Learned estimates of DFT results for real and hypothetical materials (not calculations):

[ML-r2SCAN+rVV10] orthorhombic Cs2Rb4S3 (space group No. 62) (remark: without LO-TO splitting): highest Γ-point phonon frequency = 216 cm⁻¹
[ML-r²SCAN] tetragonal BaAu2Al2 (space group No. 129) (remark: without LO-TO splitting): highest Γ-point phonon frequency = 259 cm⁻¹
[ML-r2SCAN+rVV10] orthorhombic Sm2Dy6Al2TeO14 (space group No. 36) (remark: without LO-TO splitting): highest Γ-point phonon frequency = 804 cm⁻¹
[ML-r²SCAN] monoclinic Ac4GdAlGa2O12 (space group No. 12) (remark: without LO-TO splitting): highest Γ-point phonon frequency = 723 cm⁻¹
[ML-HSE06+D3] Tm3Y5O12 (space group Ia-3d) (remark: without LO-TO splitting): highest Γ-point phonon frequency = 699 cm⁻¹
[ML-r2SCANh] orthorhombic MgSc2O4 (space group No. 29) (remark: without LO-TO splitting): highest Γ-point phonon frequency = 690 cm⁻¹
[ML-r2SCAN+rVV10] CaBiS2F (space group P4/nmm) (remark: without LO-TO splitting): highest Γ-point phonon frequency = 391 cm⁻¹
[ML-r²SCAN] monoclinic Cu2HfTe2Se (space group No. 12) (remark: without LO-TO splitting): highest Γ-point phonon frequency = 220 cm⁻¹
[ML-HSE06] cubic Tl2Ca2(SO4)3 (space group No. 198) (remark: without LO-TO splitting): highest Γ-point phonon frequency = 1212 cm⁻¹
[ML-r2SCANh] K3Rb2Mg2Al5Cd3Te15 (space group P-1) (remark: without LO-TO splitting): highest Γ-point phonon frequency = 376 cm⁻¹
[ML-r2SCAN+U] hexagonal Sr5Mn3O12F (space group No. 176) (remark: without LO-TO splitting): highest Γ-point phonon frequency = 884 cm⁻¹
[ML-r²SCAN] tetragonal SrAcAlTiO6 (space group No. 129) (remark: without LO-TO splitting): highest Γ-point phonon frequency = 793 cm⁻¹
[ML-r²SCAN] orthorhombic Ca3SbN (space group No. 62) (remark: without LO-TO splitting): highest Γ-point phonon frequency = 457 cm⁻¹
[ML-r2SCAN+rVV10] orthorhombic In3As2P (space group No. 36) (remark: without LO-TO splitting): highest Γ-point phonon frequency = 316 cm⁻¹
[ML-r²SCAN] triclinic Al2O2(TeO3) (space group No. 2) (remark: without LO-TO splitting): highest Γ-point phonon frequency = 879 cm⁻¹
[ML-r²SCAN] cubic ordered Cs0.75Rb0.25Pt (space group No. 221) (remark: without LO-TO splitting): highest Γ-point phonon frequency = 160 cm⁻¹